compound & space group & theory & maximum phonon wavenumber [cm-1] \\
\hline
FrBa2Sb4Pt2S11 & I-42m & ML-r²SCAN+rVV10 & 377 \\
In3NS3 & Pnma & ML-DFT-r2SCAN & 660 \\
AgAu(OH)2 & P1 & ML-DFT-r2SCAN & 3379 \\
S2N5O3F15 & Aem2 & ML-r²SCAN+rVV10 & 1758 \\